Estimates, from a fitted model

For each compound: ML-estimated band-gap energy [eV]; ML-estimated volume per atom [Å³]; ML-estimated melting point [K]
AgBPbS3 = 2.10, 20.5, 950
Mn2.5Fe0.5WO6 = 2.28, 11.55, 1600
Cu4ZrTe4 = 1.08, 24.0, 1200
Cs2Bi6Sn3Se14 = 0.61, 30.7, 1000
Cs2ZnGe3Se0.6S7.4 = 3.11, 27.8, 990
BaMo2WO9 = 1.91, 13.68, 1300
Tb4GaAsS9 = 2.29, 21.5, 1500
Zr0.2Hf0.8Se2 (P-3m1) = 1.05, 24.9, 1600
GdB(PSe4)2 = 2.09, 25.7, 950
Ho2CrTaO7 = 3.14, 11.80, 2500
Ag6AsS5Br = 1.39, 21.6, 900
YV0.94As0.06Se2O8 = 2.66, 12.97, 1000
Sr3W2O9 = 3.95, 13.16, 1700
CaCrMoPbO8 = 2.60, 14.17, 1300
Ca0.05Ba0.95O = 4.21, 21.0, 2100
Al0.38Zn0.55Sb0.45Te0.62 = 1.72, 29.1, 1200
rhombohedral CdAlSbS (#160) = 1.36, 26.6, 1300
Cs2Hg0.04Pb0.96Cl6 = 3.00, 31.6, 710
Cu4ScBi3O10 = 1.52, 12.76, 1300
BaCd0.25Zn0.75S2 = 3.16, 25.0, 1500
La2Zn2Cd6Te8S3 = 1.44, 28.8, 1200
Cs2MgGe3S0.01Se7.99 = 2.13, 31.2, 900
Ba2Cr2Te2O11 = 2.52, 14.52, 1900
K3Ta3(BSe6)2 = 1.72, 25.9, 1000